Machine-learning estimates for materials that may not exist.

Q: What does ML-HSE06 give for C12Dy13Ge3Ni40 (No. 42) (remark: 4f levels left out)?
A: The estimated band gap is 0.00 eV.

Q: What does ML-HSE06 give for Br2Cl2NbORb (No. 5)?
A: The estimated band gap is 3.06 eV.